These calculated values have been blurred a little, so none is exact

formula & space group & system & theory & remark & result \\
\hline
4H-SiC & P63mc & Mg on Si's site next to Mg on Si's site & approximate HSE06 & Mg_Si–Mg_Si(-4) may not be converged; Mg_Si–Mg_Si can rearrange into a lower defect & ε(-3/-4) − E_V 2.68 eV \\
monoclinic HfO2 & - & nearest-neighbor pair of a Li interstitial and Lu on the Hf site & approximate HSE06 & - & binding energy (positive if they attract) (Lu_Hf(-1) + Li_i(+1) → Lu_Hf–Li_i(0)) 0.41 eV \\
wurtzite GaN & - & Fe at a site normally held by Ga with the As-on-N substitution as its nearest neighbour & approximate HSE06 & - & pair binding energy for a Fermi level at mid-gap 0.02 eV \\
CuAu-I ordered InGaAs2 & P-4m2 & nearest-neighbor pair of a Zn atom occupying a Ga site and Zn at a Ga site, an ordered alloy & approximate HSE06 & - & fixed-charge binding energy for Zn_Ga(-1) + Zn_Ga(-1) → Zn_Ga–Zn_Ga(-2) -0.37 eV \\